Estimates from a network trained on simulations (not first-principles results):

## Ca4Te3S (space group P2/c)
ML-r2SCAN+rVV10 results
density: 4.04 g/cm³

## In2Rh3Mg2 (space group R3m)
ML-r2SCAN results
interband ε2 (2 eV): 15.6

## Rh4Ir2Sr6O21 (space group P1)
ML-r2SCAN results
cohesive energy: 4.96 eV/atom

## Mo(110) on top of YAlO3(001)
ML-r2SCAN+rVV10 results
remark: this method failed a lab check
work of adhesion (at most twice the metal's surface energy): 1.99 J/m²

## CaFeC2O6 (space group R-3), 300 K
ML-r2SCAN+U results
lattice thermal diffusivity: 2.14 mm²/s

## Cu6CoGa2 (space group P-62m), neutral Ga vacancy, Ga-rich
ML-r2SCAN results
change of net moment: 0.04 μB

## NiScCaGe2 (space group I-4m2)
ML-r2SCAN results
reflectance (650 nm): 45.6 %

## Mo2FeYH2O10 (space group P-1)
ML-r2SCAN results
estimated gap slope with log volume: 0.98 eV

## non-crystalline Fe0.51Co0.29Hf0.11Zr0.09
ML-r2SCAN results
remark: a learned potential made the glass
mean bond length: 2.685 Å

## P63/mmc Ti2AlN(0001) on R-3c Al2O3(01-12)
ML-r2SCAN+rVV10 results
shortest distance across: 2.06 Å

## rhombohedral RbNdO2(0001) on top of hexagonal Mg(0001)
ML-r2SCAN+rVV10 results
shortest distance across: 3.83 Å

## glassy Ga0.37Ge0.35In0.2Zn0.08O1.64
ML-r2SCAN+rVV10 results
remark: a learned potential made the glass
mean coordination of the cations: 4.75